Surrogate-model predictions

{"formula": "TaNi2(110) on top of Ge(100)", "xc": "estimated r2SCAN+rVV10", "remark": "this method failed a lab check: work of separation", "ideal work of separation (W_sep) [J m⁻²]": 2.72}
{"formula": "P-6m2 NbN(10-10) on P-3m1 Ag2F(10-10)", "xc": "estimated r2SCAN+rVV10", "ideal work of separation (W_sep) [J m⁻²]": 1.55}
{"formula": "hexagonal Co(0001) on top of BaMg2As2(0001)", "xc": "estimated r2SCAN+rVV10", "remark": "this method failed a lab check: work of separation", "ideal work of separation (W_sep) [J m⁻²]": 1.45}
{"formula": "HfRu(110) on top of Co2Al9(001)", "xc": "estimated r2SCAN+rVV10", "ideal work of separation (W_sep) [J m⁻²]": 3.99}